Machine-learning estimates for possibly hypothetical materials:

[ML-DFT-r2SCAN] Pb5(PO4)3F (P63/m): predicted direct gap E_g,dir with spin-orbit coupling included = 3.86 eV
[ML-r²SCAN+rVV10] RbLu2Ag3Te5 (Cmcm, orthorhombic): predicted direct gap E_g,dir with spin-orbit coupling included = 1.25 eV
[ML-GW (G0W0@r²SCAN)] Ga3AsS3 (Cm, monoclinic): predicted direct gap E_g,dir with spin-orbit coupling included = 2.33 eV
[ML-DFT-HSE06] Rb2NaIrF6 (Fm-3m): predicted direct gap E_g,dir with spin-orbit coupling included = 4.32 eV